Output of a DFT surrogate (not first-principles results)

According to ML-r2SCAN+rVV10 shifted to the HSE06 gap, C6H16Cl2N2Au in Cc has a ν_d of 18.9. According to ML-r2SCAN+U shifted to the HSE06 gap, orthorhombic Cs2UF6 in Cmcm, no. 63 has a ν_d of 72. At the ML-r2SCAN shifted to the HSE06 gap level, NdAlTeO6 in P-31c shows a ν_d of 52.2. At the ML-r2SCAN+rVV10 shifted to the HSE06 gap level, Fr2KLuF6 in Fm-3m shows a ν_d of 93. At the ML-r2SCAN shifted to the HSE06 gap level, ZnAlF5 in P212121 shows a ν_d of 120. According to ML-r2SCAN with independent particles and HSE06's gap, tetragonal BaY2S4 in I-42d, no. 122 has a ν_d of 12.8. According to ML-r2SCAN+rVV10 shifted to the HSE06 gap, tetragonal SnCuPS4 in I-4, no. 82 has a ν_d of 7.9. At the ML-r2SCAN+rVV10 shifted to the HSE06 gap level, monoclinic Rb2SrThS4 in P2/m, no. 10 shows a ν_d of 17.1. According to ML-r2SCAN shifted to the HSE06 gap, cubic Rb2LiAgF6 in Fm-3m, no. 225 has a ν_d of 7.1. At the ML-r2SCAN+rVV10 shifted to the HSE06 gap level, monoclinic YZnCl5 in C2/c, no. 15 shows a ν_d of 38.2. At the ML-r2SCAN shifted to the HSE06 gap level, K2Pt(OH)6 in R-3 shows a ν_d of 34.8. At the ML-r2SCAN shifted to the HSE06 gap level, orthorhombic KTeF5 in Pnma, no. 62 shows a ν_d of 51.1. At the ML-r2SCAN+rVV10 shifted to the HSE06 gap level, triclinic Ba3Cu2P2SeS8 in P-1, no. 2 shows a ν_d of 14.1. According to ML-r2SCAN shifted to the HSE06 gap+SOC, cubic Rb2LiYAt6 in Fm-3m, no. 225 has a ν_d of 9.5. According to ML-r2SCAN+U shifted to the HSE06 gap, tetragonal CoNbO4 in P4/nbm, no. 125 has a ν_d of 10.6. According to ML-r2SCAN shifted to the HSE06 gap, orthorhombic SrYGa3O7 in Cmm2, no. 35 has a ν_d of 43.7. At the ML-r2SCAN+rVV10 shifted to the HSE06 gap level, orthorhombic SmPtGeBr7 in Ibam, no. 72 shows a ν_d of 9.8. At the ML-r2SCAN shifted to the HSE06 gap level, RbYMo2O8 in Pbcn shows a ν_d of 31.1. At the ML-r2SCAN shifted to the HSE06 gap level, monoclinic CaSiN2 in C2/c, no. 15 shows a ν_d of 32.2. At the ML-r2SCAN+rVV10 shifted to the HSE06 gap level, Pb36H34N2NiO6 in P-1 shows a ν_d of 7.3. At the ML-r2SCAN shifted to the HSE06 gap level, tetragonal CaSb2O6 in P42/mnm, no. 136 shows a ν_d of 31.4. At the ML-r2SCAN+rVV10 shifted to the HSE06 gap level, monoclinic P14H12CuN4Mg4 in P21/c, no. 14 shows a ν_d of 12.4. At the ML-r2SCAN shifted to the HSE06 gap level, triclinic Rb2In2B2P4O16(OLi)2 in P-1, no. 2 shows a ν_d of 75. According to ML-r2SCAN+rVV10 shifted to the HSE06 gap, monoclinic CsZrS2O2 in P21/c, no. 14 has a ν_d of 16.5.